Approximate values from a learned model for possibly hypothetical materials

* orthorhombic GaTiTa₄N₉ (Pna2₁, orthorhombic): ML-r²SCAN predicted band gap 1.30 eV
* β-Al₀.₇₅Ga₁.₂₅O₃/β-AlIn₀.₅Ga₀.₅O₃ (substrate: β-In₀.₂₅Ga₁.₇₅O₃(2̄01)): an ML model of a dielectric-dependent hybrid + spin-orbit coupling (remark: this method failed a lab check) hole barrier from the first layer into the second -0.21 eV
* orthorhombic CuNi₃N(010) (Cmcm, orthorhombic): ML-RPBE adsorption energy of N by RPBE 0.48 eV
* monoclinic CaSb₃Au₂O₃F₁₇ (P2₁/c, monoclinic): ML-r²SCAN+rVV10 shear modulus 13.7 GPa
* La₀.₅Y₀.₅ScO₃/BaSn₀.₂₅Ti₀.₇₅O₃ (substrate: KTa₀.₅Sb₀.₅O₃(001)): an ML model of a dielectric-dependent hybrid + spin-orbit coupling (remark: this method failed a lab check) hole barrier from the first layer into the second 0.05 eV
* rhombohedral CaPdF₆(011̄2) contacted by hexagonal Dy(0001): ML-r²SCAN+rVV10 with HSE06 band edges (remark: this method failed a lab check; 4f levels left out) electron barrier 1.00 eV
* SiGe(110) covered by PdCoO₂: ML-r²SCAN interface energy -3.83 J/m²
* 4H-SiC(0001̄) covered by La₃In: ML-r²SCAN interface energy 1.14 J/m²